Estimated by a model fitted to DFT

ML-predicted r2SCAN+rVV10 gives Fm-3m Pt(111) on Im-3m Na(111) a separation work of 2.19 J m-2.
ML-predicted r2SCAN+rVV10 gives a cubic HfB₁₂(111)/cubic InAs(111)A junction (remark: this method failed a lab check: work of separation) a separation work of 2.02 J m-2.
ML-predicted r2SCAN+rVV10 gives a cubic Laves phase PrPt₂(100)/rhombohedral Ti₅Al₂C₃(0001) junction a separation work of 3.8 J m-2.
ML-predicted r2SCAN+rVV10 gives an orthorhombic Ru₂Si(001)/tetragonal ZnCN₂(110) junction (remark: this method failed a lab check: work of separation) a separation work of 1.14 J m-2.
ML-predicted r2SCAN+rVV10 predicts that a SiO₂(001) (P4₁2₁2)/marcasite-type OsSb₂(101) junction has a separation work of 1.75 J m-2.
ML-predicted r2SCAN+rVV10 predicts that a cubic Ir(110)/cubic InAs(110) junction (remark: this method failed a lab check: work of separation) has a separation work of 2.77 J m-2.
ML-predicted r2SCAN+rVV10 gives a fcc Au(110)/cubic Co₂MnSi(110) junction a separation work of 2.98 J m-2.
ML-predicted r2SCAN+rVV10 gives a bcc Nb(100)/kagome CoSn(202̄1) junction a separation work of 3.42 J m-2.
ML-predicted r2SCAN+rVV10 predicts that a β-Zr₂N₂S(0001)/trigonal SnS₂(0001) junction has a separation work of 0.7 J m-2.
ML-predicted r2SCAN+rVV10 gives a tetragonal Co₂B(211)/fcc Rh(111) junction a separation work of 4.99 J m-2.
ML-predicted r2SCAN+rVV10 gives a trigonal Zr₅Te₆(101̄1)/bcc Cr(110) junction a separation work of 1.72 J m-2.
ML-predicted r2SCAN+rVV10 gives NiAl(110)/TiO₂(100) (rutile type) (remark: this method failed a lab check: a work of adhesion's change between two substrates) an ideal work of separation (W_sep) of 0.75 J m-2.
ML-predicted r2SCAN+rVV10 gives a tetragonal Ta₅Ge₃(110)/monoclinic InTaO₄(010) junction (remark: this method failed a lab check: work of separation) a separation work of 2.65 J m-2.
ML-predicted r2SCAN+rVV10 predicts that a Heusler Co₂FeGa(100)/monoclinic Gd₃BiO₃(100) junction (remark: this method failed a lab check: work of separation) has a separation work of 2.27 J m-2.
ML-predicted r2SCAN+rVV10 gives Na(110) on KMgF3(110) (cubic perovskite structure) (remark: this method failed a lab check: a work of adhesion's change between two substrates) an ideal work of separation (W_sep) of 0.39 J m-2.
ML-predicted r2SCAN+rVV10 predicts that a cubic HoTl(110)/tetragonal BaMoO₄(101) junction (remark: this method failed a lab check: work of separation) has a separation work of 1.01 J m-2.
ML-predicted r2SCAN+rVV10 gives P41212 Ti5Si4(100) on R-3m CuRhO2(10-14) (remark: this method failed a lab check: work of separation) a separation work of 4.28 J m-2.
ML-predicted r2SCAN+rVV10 gives P63/mmc Cd(0001) on P6322 BaAl2O4(10-10) (remark: this method failed a lab check: work of separation) a separation work of 0.74 J m-2.
ML-predicted r2SCAN+rVV10 gives a C40 TaGe₂(0001)/α-Ga(111) junction a separation work of 2.07 J m-2.
ML-predicted r2SCAN+rVV10 predicts that a hexagonal Mg(101̄1)/B₂₇-TiB(001) junction has a separation work of 2.96 J m-2.
ML-predicted r2SCAN+rVV10 predicts that a cubic TaC(100)/cubic LaSb(100) junction has a separation work of 1.12 J m-2.
ML-predicted r2SCAN+rVV10 gives a L12 ScRh₃(100)/tetragonal LaCuOSe(101) junction (remark: this method failed a lab check: work of separation) a separation work of 2.09 J m-2.
ML-predicted r2SCAN+rVV10 gives a cubic LaNi₂(100)/rock-salt NaI(100) junction (remark: this method failed a lab check: work of separation) a separation work of 0.49 J m-2.
ML-predicted r2SCAN+rVV10 predicts that a tetragonal SrS₂(112)/orthorhombic NiFe₂O₄(100) [spinel (110)] junction has a separation work of 1.28 J m-2.
ML-predicted r2SCAN+rVV10 predicts that a cubic Nb₃Pt(111)/cubic HfO₂(111) junction (remark: this method failed a lab check: work of separation) has a separation work of 2.03 J m-2.
ML-predicted r2SCAN+rVV10 predicts that Pm-3m ZrRh3(110) on I4/mmm ZrAl3(001) has a separation work of 5.39 J m-2.
ML-predicted r2SCAN+rVV10 gives In(101)/Li-terminated γ-LiAlO2-type LiAlO₂(101) (remark: this method failed a lab check: a work of adhesion's change between two substrates) an ideal work of separation (W_sep) of 0.5 J m-2.
ML-predicted r2SCAN+rVV10 predicts that a trigonal La₂O₃(0001)/antifluorite K₂Te(111) junction has a separation work of 0.29 J m-2.
ML-predicted r2SCAN+rVV10 gives an orthorhombic VB(001)/double perovskite Ca₃WO₆(101̄) junction (remark: this method failed a lab check: work of separation) a separation work of 1.94 J m-2.
ML-predicted r2SCAN+rVV10 predicts that TiAl(101) on YF3(111) (β-YF3 structure) (remark: this method failed a lab check: a work of adhesion's change between two substrates) has an ideal work of separation (W_sep) of 0.76 J m-2.
ML-predicted r2SCAN+rVV10 predicts that a tetragonal Sn(100)/orthorhombic Mg₂SiO₄(100) junction (remark: this method failed a lab check: work of separation) has a separation work of 0.53 J m-2.
ML-predicted r2SCAN+rVV10 gives an orthorhombic MgB₄(101)/rhombohedral RbTbSe₂(101̄4) junction a separation work of 1.37 J m-2.